# Surrogate-model predictions for materials that may not exist (not first-principles results)

Task: estimate the ML-r2SCANh result for Na2TiMoO6 (P-31c, trigonal) (remark: without LO-TO splitting).
Answer: top optical phonon 826 cm-1

Task: estimate the ML-DFT (r2SCAN) result for C4H7N3O2 (P21/c) (remark: without LO-TO splitting).
Answer: top optical phonon 3381 cm-1

Task: estimate the ML-r2SCAN+rVV10 result for Zn2AlSbS2 (P-3, trigonal) (remark: without LO-TO splitting).
Answer: top optical phonon 444 cm-1

Q: What does ML-r2SCANh give for Ba$_2$HfTa$_2$O$_6$(BO$_3$)$_2$ (R-3) (remark: without LO-TO splitting)?
A: The top optical phonon is 1223 cm-1.